Estimates for ideal, clean interfaces

We ran ML-r2SCAN+rVV10 on P-3m1 BaMg2P2(0001)/P4/nmm BiOCl(001) and found that its work of interfacial separation is 0.47 J m⁻². When Pm-3n Nb3Au(100) on P63/mmc Ti3AlC2(0001) is calculated with ML-r2SCAN+rVV10, the work of interfacial separation is 4.35 J m⁻². We ran ML-r2SCAN+rVV10 on Cmcm Pd3S(111) on P63/mmc Ti2AlC(0001) and found that its work of interfacial separation is 4.43 J m⁻². When C2/m NbTe2(10-1)/P4/mmm MnPt(101) is calculated with ML-r2SCAN+rVV10, the work of interfacial separation is 1.16 J m⁻². When P63mc MoN(10-10)/I-42d MgSiAs2(001) is calculated with ML-r2SCAN+rVV10 (remark: this method failed a lab check: work of separation), the work of interfacial separation is 2.18 J m⁻². We ran ML-r2SCAN+rVV10 on P63/mmc Cd(10-10)/F-43m YNiSb(110) (remark: this method failed a lab check: work of separation) and found that its work of interfacial separation is 1.61 J m⁻². We ran ML-r2SCAN+rVV10 on Al(111) on a C40-structured NbSi2(11−21) substrate (remark: this method has passed no lab check, and failed one on pairs that react) and found that its work of separation (WoS) is 2.69 J m⁻². When Pm-3m Ni3Si(100)/Immm Na2PtO2(010) is calculated with ML-r2SCAN+rVV10 (remark: this method failed a lab check: work of separation), the work of interfacial separation is 1.57 J m⁻². We ran ML-r2SCAN+rVV10 on I4/mmm Mn2Au(001)/P63/mmc TaS2(0001) and found that its work of interfacial separation is 2.03 J m⁻². When I4/mcm Ni2B(110)/Pm-3m LaPb3(100) is calculated with ML-r2SCAN+rVV10, the work of interfacial separation is 2.97 J m⁻². When P42/mmc PtS(101)/Pm-3m RbAu(110) is calculated with ML-r2SCAN+rVV10, the work of interfacial separation is 1.02 J m⁻². We ran ML-r2SCAN+rVV10 on Pnma Pt2Ge3(201) on Pm-3m Ni3Si(100) and found that its work of interfacial separation is 3.95 J m⁻².